{"compound": "Hf0.61Al0.25Mg0.14O1.73 glass", "method": "ML-r²SCAN+rVV10", "remark": "a learned potential made the glass", "formation energy per atom (E_form) [eV/atom]": -3.53}
{"compound": "Ge0.94Mg0.06O1.94 glass", "method": "ML-r²SCAN+rVV10", "remark": "a learned potential made the glass", "formation energy per atom (E_form) [eV/atom]": -1.76}
{"compound": "Se0.44Ga0.3Sb0.26 glass", "method": "ML-r²SCAN+rVV10", "remark": "a learned potential made the glass", "formation energy per atom (E_form) [eV/atom]": -0.36}
{"compound": "hafnium silicon oxynitride glass (Hf0.5Si0.5O1.43N0.38)", "method": "ML-r²SCAN+rVV10", "remark": "a learned potential made the glass", "formation energy per atom (E_form) [eV/atom]": -2.87}
{"compound": "Se0.36Te0.35Sb0.29 glass", "method": "ML-r²SCAN+rVV10", "remark": "a learned potential made the glass", "formation energy per atom (E_form) [eV/atom]": -0.06}
{"compound": "Si0.74Al0.12Sn0.08Ga0.06O1.91 glass", "method": "ML-r²SCAN+rVV10", "remark": "a learned potential made the glass", "formation energy per atom (E_form) [eV/atom]": -2.80}
{"compound": "Ge0.8In0.2O1.9 glass", "method": "ML-r²SCAN+rVV10", "remark": "a learned potential made the glass", "formation energy per atom (E_form) [eV/atom]": -1.71}
{"compound": "Ti0.58Ni0.42 glass", "method": "ML-r2SCAN meta-GGA", "remark": "a learned potential made the glass", "formation energy per atom (E_form) [eV/atom]": -0.24}
{"compound": "S0.45Sb0.28Y0.15Ge0.12 glass", "method": "ML-r²SCAN+rVV10", "remark": "a learned potential made the glass", "formation energy per atom (E_form) [eV/atom]": -0.67}
{"compound": "Te0.76Ge0.2In0.04 glass", "method": "ML-r²SCAN+rVV10", "remark": "a learned potential made the glass", "formation energy per atom (E_form) [eV/atom]": 0.04}
{"compound": "Fe0.6Hf0.27Ni0.13 glass", "method": "ML-r2SCAN meta-GGA", "remark": "a learned potential made the glass", "formation energy per atom (E_form) [eV/atom]": -0.03}
{"compound": "amorphous Sn56Al26Ga18 oxide", "method": "ML-r²SCAN+rVV10", "remark": "a learned potential made the glass", "formation energy per atom (E_form) [eV/atom]": -2.12}
{"compound": "boron tungsten oxynitride glass (B0.6W0.4O1.302N0.532)", "method": "ML-r²SCAN+rVV10", "remark": "a learned potential made the glass", "formation energy per atom (E_form) [eV/atom]": -1.86}
{"compound": "aluminum silicon oxynitride glass (Al0.68Si0.32O0.796N0.576)", "method": "ML-r²SCAN+rVV10", "remark": "a learned potential made the glass", "formation energy per atom (E_form) [eV/atom]": -2.29}
{"compound": "amorphous Zn48La22As16Ba14 oxide", "method": "ML-r²SCAN+rVV10", "remark": "a learned potential made the glass", "formation energy per atom (E_form) [eV/atom]": -2.34}
{"compound": "As0.38Sb0.36Sn0.26 glass", "method": "ML-r²SCAN+rVV10", "remark": "a learned potential made the glass", "formation energy per atom (E_form) [eV/atom]": 0.06}